Values estimated by a neural network (not calculations).

When Ba10Ac3Cu6Ir3O28 [#123] is calculated with ML-r2SCAN, the resistivity times mean free path along worst axis is 773 ×10⁻¹⁶ Ω m². When Sr2Zn(BO3)2 [#12] is calculated with ML-r2SCAN, the distance to the next conduction band is 1.40 eV. When Ca3Sr2HfAs6 [#12] is calculated with ML-r2SCAN, the predicted band gap with spin-orbit coupling is 0.00 eV. When Bi2ZrO4Se [#123] is calculated with ML-PBEsol, the Young's modulus is 139 GPa.